Task: estimate the ML-DFT-r2SCAN result for a-Ta0.6Ga0.21Hf0.19O2.19 (remark: a learned potential made the glass).
Answer: static relative permittivity εr 16.2

Task: estimate the ML-PBEsol+SOC result for CoSiTe4Au (Fd-3m, cubic).
Answer: electron-phonon resistivity at 300 K 83 μΩ-cm

Q: What does ML-r2SCAN+rVV10 give for CsSmS2 (R-3m, rhombohedral)?
A: The average electron effective mass is 0.50 mₑ.

Task: estimate the ML-DFT-r2SCAN result for Hf2IrAl3 (Ama2, orthorhombic).
Answer: predicted energy band gap 0.00 eV

Q: What does ML-r2SCAN+rVV10 give for Rb2NaAs2F9 (I4_1/amd, tetragonal)?
A: The mh is 5.7 mₑ.

Q: What does ML-DFT-HSE06 give for La2CrO6 (I4_1/acd, tetragonal)?
A: The ion-clamped dielectric constant is 4.10.

Task: estimate the ML-DFT-r2SCAN result for W5ReC6 (P-62m, hexagonal).
Answer: shear modulus 249 GPa

Q: What does ML-r2SCAN+rVV10 give for 1L-arsenene contacted by NiSi2(111)?
A: The work per unit area to rigidly separate the interface is 0.73 J/m2.

Q: What does ML-r2SCAN+rVV10 give for WC(10-11) on top of Ca2Nb2O7(110) (remark: this method failed a lab check)?
A: The work of separation (WoS) is 1.55 J/m2.

Task: estimate the ML-DFT-r2SCAN result for Bi(SbO3)(SO4) (P21/c).
Answer: r2SCAN-calculated ε_inf 3.92

Q: What does ML-DFT-r2SCAN give for CeFe4Co3(1 1 1) surface (P4/mmm, tetragonal)?
A: The WF is 3.70 eV.

Q: What does ML-DFT-r2SCAN give for La2Y3Au5F30 (Cmme, orthorhombic)?
A: The formation energy is -2.85 eV per atom.